Machine-learning estimates, not calculations

Formula & Space group & Case & Theory & Result \\
\hline
silicon & - & P occupying one Si site with Ag substituting for Si as its nearest neighbour & ML-HSE06 & binding energy of the pair in charge state 0 1.16 eV \\
GaN & P63mc & -2 state of substitutional Zr on the Ga sublattice diffusing with a Ga vacancy, wurtzite & surrogate HSE06 & diffusion barrier 2.44 eV \\
monoclinic HfO2 & P21/c & O monovacancy in the first coordination shell of a single Cu interstitial & ML-estimated HSE06 & defect-pair binding energy for v_O(0) + Cu_i(0) → v_O–Cu_i(0) 1.71 eV \\
beta-Si3N4 & P63/m & beryllium atom occupying a silicon site next to a Zr_Si substitution & surrogate HSE06 & fixed-charge binding energy (q = -2) 0.35 eV \\